Properties predicted by machine learning (not simulated directly):

When amorphous Ca51Si37Y12 oxynitride with 24% N is calculated with ML-r2SCAN with HSE06's shift (remark: a learned potential made the glass; this method failed a lab check), the estimated optical band gap (Tauc) is 4.50 eV.

When tetragonal Rb2OsCl4F2 (I4/mmm, tetragonal) is calculated with ML-r2SCAN+rVV10 (remark: without LO-TO splitting), the highest Γ-point phonon frequency is 534 cm-1.

We ran ML-r2SCAN with HSE06 band edges on a ZrNi/gallium phosphide (001) Schottky contact (remark: this method failed a lab check) and found that its Schottky barrier to the conduction band is 1.02 eV.

When BaSe2O5 (C2/c) is calculated with ML-r2SCAN+rVV10, the effective mass of electrons is 2.04 m₀.

When a film of silver(111) on C40-type vanadium disilicide (11−21) is calculated with ML-r2SCAN+rVV10 (remark: this method failed a lab check), the work of separation W_sep is 2.06 J/m².

We ran ML-r2SCAN+rVV10 on hafnium dodecaboride (111) [Fm-3m]/zirconium trisulfide (001) [P21/m] (remark: this method failed a lab check) and found that its work of separation W_sep is 1.14 J/m².

When monoclinic SrNd2Ga2O7 (Cc, monoclinic) is calculated with ML-r²SCAN (remark: without LO-TO splitting), the highest Γ-point phonon frequency is 716 cm-1.

When BaLaYScB24 (P-1) is calculated with ML-r²SCAN, the B_0 is 175 GPa.